B1 K1 O8 S2 (space group P3̄) by ML-r²SCAN+U (remark: without LO-TO splitting) => maximum zone-center phonon frequency (no LO-TO splitting) 1350 cm⁻¹
TiCrFe4Si12 (space group P63) by ML-r²SCAN+U (remark: without LO-TO splitting) => maximum zone-center phonon frequency (no LO-TO splitting) 494 cm⁻¹
As3 Mn4 Na4 S12 Sb1 (space group F4̄3m) by ML-r²SCAN+rVV10 (remark: without LO-TO splitting) => maximum zone-center phonon frequency (no LO-TO splitting) 376 cm⁻¹
Cd2 Nb3 (space group I4/mmm) by ML-r2SCAN meta-GGA (remark: without LO-TO splitting) => maximum zone-center phonon frequency (no LO-TO splitting) 242 cm⁻¹